Estimated by a model fitted to DFT

Calculations on the Al_Si-Sc_Si complex in α-quartz SiO2 with ML-HSE06 yield a fixed-charge binding energy for Al_Si(0) + Sc_Si(0) → Al_Si–Sc_Si(0) of 0.74 eV.

With ML-predicted HSE06, we obtain for a complex of barium at a zirconium site and an extra, interstitial copper atom in monoclinic ZrO2 (remark: shallow levels aren't counted) a transition level above valence band (+2/+1) of 1.14 eV.

Calculations on Se at a site normally held by N as a nearest neighbour of a single N vacancy in wurtzite AlN with surrogate HSE06 yield a reaction energy gain for Se_N(+1) + v_N(+3) → Se_N–v_N(+4) of -1 eV.

Calculations on substitutional Al on the Hf site as a nearest neighbour of Se occupying one O site in polar orthorhombic HfO2 with ML-predicted HSE06 yield a binding energy with pair and constituents neutral of 2.05 eV.

Calculations on substitutional Ca on the La sublattice paired with Hf at a La site in hexagonal La2O3 with estimated HSE06 yield a fixed-charge binding energy for Ca_La(-1) + Hf_La(-1) → Ca_La–Hf_La(-2) of 0.17 eV.

With ML-estimated HSE06, we obtain for Zn on the Si sublattice in the first coordination shell of one K atom in an interstitial position in diamond cubic Si an energy released by the reaction Zn_Si(-1) + K_i(+1) → Zn_Si–K_i(0) of 0.79 eV.

Calculations on Se on the N sublattice paired with the Si vacancy at nearest-neighbour distance in β-Si3N4 with surrogate HSE06 yield a binding energy (attraction positive) for Se_N(+1) + v_Si(0) → Se_N–v_Si(+1) of 3.45 eV.

Calculations on Mn on Ga's site next to Sc on Ga's site in beta-Ga2O3 (C2/m) with ML-predicted HSE06 yield a binding energy associated with Mn_Ga(+1) + Sc_Ga(0) → Mn_Ga–Sc_Ga(+1) of 0.07 eV.

With estimated HSE06, we obtain for a single Zr atom replacing Hf paired with the Be_i defect at nearest-neighbour distance in zircon-type HfSiO4 a binding energy for all-neutral constituents of 0.3 eV.

Calculations on an extra C atom between lattice sites and a single Na atom replacing Zn on neighbouring sites in zinc-blende ZnSe with ML-predicted HSE06 (remark: shallow levels aren't counted) yield a +1/0 thermodynamic level (from VBM) of 0.95 eV.

With ML-predicted HSE06, we obtain for a nearest-neighbor pair of a V_O vacancy and Na substituting for Zn in InGaZnO4 (P2/m) (an ordered alloy) a binding energy (positive if they attract) (Na_Zn(-1) + v_O(+2) → Na_Zn–v_O(+1)) of 0.87 eV.

With ML-predicted HSE06, we obtain for the nearest-neighbour configuration of H at an interstitial site and the Be-on-Ga substitution in wurtzite GaN an equilibrium binding energy at the valence band's top of 1.24 eV.

With surrogate HSE06, we obtain for the nearest-neighbour pair of an extra O atom between lattice sites and the O interstitial in diamond-cubic Ge (Fd-3m) a binding energy when E_F lies at the conduction band's bottom of 0.6 eV.

Calculations on the nearest-neighbour configuration of a single S atom replacing O and Se occupying one O site in wurtzite ZnO with estimated HSE06 (remark: shallow levels aren't counted) yield a +1/0 level relative to the VBM of 0.59 eV.

With ML-estimated HSE06, we obtain for the P-on-Ga substitution paired with F occupying one As site at nearest-neighbour distance in zinc-blende GaAs a binding energy (positive if they attract) (F_As(0) + P_Ga(0) → F_As–P_Ga(0)) of 1.92 eV.

With estimated HSE06, we obtain for one K atom in place of a host Sc atom in the first coordination shell of the O monovacancy in cubic Sc2O3 a reaction energy gain for K_Sc(-2) + v_O(0) → K_Sc–v_O(-2) of 0.45 eV.